Q: What does ML-r²SCAN+U give for RbTlCu2O2 [P-4m2]?
A: The C44 is 9.0 GPa.

Task: estimate the ML-r²SCAN+U+rVV10 result for Cd₃Ni₂H₆Cl₄O₆ [Cc].
Answer: energy separation to the next conduction band of the same spin 0.32 eV